tetragonal TiCaAg2O4 (No. 82) by ML-r2SCAN+rVV10 → volume per atom 15.1 Å³ per atom
monoclinic ZnAu2Sr8 (No. 12) by ML-r²SCAN → total DOS at the Fermi energy 0.84 per eV per atom
trigonal CoMgBaF6 (No. 163) by ML-r2SCAN+U → zero-point energy correction 47.0 meV/atom
orthorhombic ZnRh3B2 (No. 51) by ML-r²SCAN → interband imaginary permittivity ε″ at 2 eV 15.4
rhombohedral ZnSiO3 (No. 148), at 300 K by ML-r²SCAN → κ_lat (c axis) 9.2 W/(m K)
double perovskite WCoBa2O6 by ML-r²SCAN → strongest IR peak position 394 1/cm
monoclinic InCuSrF7 (No. 15) by ML-r²SCAN → frequency of the highest longitudinal optical (LO) mode at the Γ point 569 1/cm
triclinic Na2KP3O9 (No. 2) by ML-r²SCAN → c_v at 298 K 0.789 kJ/(kg K)